cubic Sc4C3 (space group I-43d), nitrogen-on-carbon substitution by ML-HSE06 hybrid DFT (remark: further charges may be stable) => ε(+/0) − Ev 0.99 eV
Ir(111) coating on SiC(10−10) (4H type) by ML-r2SCAN+rVV10 with HSE06 band edges => n-type Schottky barrier height 1.94 eV